{"compound": "Mo3B2", "space_group": "Immm", "method": "ML-r²SCAN", "bare plasma frequency ω_pl [eV]": 5.79}
{"compound": "Y3Cu4Ag2", "space_group": "C2/m, #12", "method": "ML-r²SCAN", "bare plasma frequency ω_pl [eV]": 4.49}